Estimated by a model fitted to DFT

Y₂C(0001) (R-3m) on a Rb₂O(111) (Fm-3m) substrate / ML-predicted r2SCAN+rVV10 (remark: this method failed a lab check: work of separation) / work of separation per unit area: 0.3 J m⁻²
Pd₃S(001) (Cmcm) on a BaCO₃(101) (Pnma) substrate / ML-predicted r2SCAN+rVV10 (remark: this method failed a lab check: work of separation) / work of separation per unit area: 0.58 J m⁻²
NbN(10-10) (P-6m2) on a NbFeSb(110) (F-43m) substrate / ML-predicted r2SCAN+rVV10 (remark: this method failed a lab check: work of separation) / work of separation per unit area: 2.12 J m⁻²
NiAl(110) (Pm-3m) on a ZnSe(110) (F-43m) substrate / ML-predicted r2SCAN+rVV10 (remark: this method failed a lab check: work of separation) / work of separation per unit area: 0.93 J m⁻²
Pd(111) on TiSi2(010) (C54 structure) / ML-predicted r2SCAN+rVV10 (remark: this method has passed no lab check, and failed one on pairs that react) / interface separation energy: 4.21 J m⁻²
Si(111) (Fd-3m) on a Na₂Te(111) (Fm-3m) substrate / ML-predicted r2SCAN+rVV10 / work of separation per unit area: 0.64 J m⁻²
KSmS₂(10-14) (R-3m) on a RbTbS₂(10-14) (R-3m) substrate / ML-predicted r2SCAN+rVV10 / work of separation per unit area: 0.96 J m⁻²
Au(110) (Fm-3m) on a HfSi(210) (Pnma) substrate / ML-predicted r2SCAN+rVV10 / work of separation per unit area: 2.6 J m⁻²
BiSe₂(100) (C2/m) on an Au₂O₃(110) (Fdd2) substrate / ML-predicted r2SCAN+rVV10 / work of separation per unit area: 1.77 J m⁻²
Pm-3m YbHg(110) on P-3m1 Ag2F(01-11) / ML-predicted r2SCAN+rVV10 / work of separation per unit area: 2.7 J m⁻²
V(110) on a N-terminated Ta₂N(0001) (ε-Fe2N type) substrate / ML-predicted r2SCAN+rVV10 (remark: this method has passed no lab check, and failed one on pairs that react) / interface separation energy: 5.54 J m⁻²
HfRu(110) (Pm-3m) on a K₂SnCl₆(110) (Fm-3m) substrate / ML-predicted r2SCAN+rVV10 (remark: this method failed a lab check: work of separation) / work of separation per unit area: 1.73 J m⁻²
Cmcm Ca3VN3(010) on P6322 BaAl2O4(10-10) / ML-predicted r2SCAN+rVV10 / work of separation per unit area: 2.68 J m⁻²
P6/mmm HfB2(10-11) on P-3m1 Ta2C(01-11) / ML-predicted r2SCAN+rVV10 / work of separation per unit area: 4.05 J m⁻²
Mo(110) on a V₂C(110) (ζ-Fe2N type) substrate / ML-predicted r2SCAN+rVV10 (remark: this method has passed no lab check, and failed one on pairs that react) / interface separation energy: 4.66 J m⁻²
I4mm BaSrTi2O6(100) [perovskite (110)] on Fm-3m CdF2(110) / ML-predicted r2SCAN+rVV10 / work of separation per unit area: 1.47 J m⁻²